Rough figures, taken from calculations and perturbed at random.

With exchange and correlation described by approximate r2SCAN, the work of separation with slabs frozen at the interface geometry for largely disordered RuSr on amorphous ZrO2 with 2 O/nm² between them (remark: a learned potential made the glass) is 2.57 J m-2.
With the approximate r2SCAN+rVV10 functional, the unrelaxed interfacial cleavage energy for monolayer WS2 on TiN(100) works out to 0.1 J m-2.
As for a film of largely disordered BeIr on HfO2, with 4.5 O/nm² at the interface (remark: a learned potential made the glass), the work of separation with slabs frozen at the interface geometry with approximate r2SCAN comes out at about 3.37 J m-2.
Estimated work of separation with slabs frozen at the interface geometry for a film of IrRh on Al2O3 (remark: a learned potential made the glass) (approximate r2SCAN): about 1.69 J m-2.
Within the approximate r2SCAN approximation, the work of separation with slabs frozen at the interface geometry for a film of crystalline TaZr on HfO2, with 7 O/nm² at the interface (remark: a learned potential made the glass) takes the value 3.18 J m-2.
The approximate r2SCAN value of the work of separation with slabs frozen at the interface geometry for a film of crystalline Ta3VN4 on ZrO2, with 4.5 O/nm² at the interface (remark: a learned potential made the glass) is 4.9 J m-2.
System: largely disordered MoSr on amorphous HfO2 with 7 O/nm² between them (remark: a learned potential made the glass); functional: approximate r2SCAN; work of separation with slabs frozen at the interface geometry: about 2.43 J m-2.
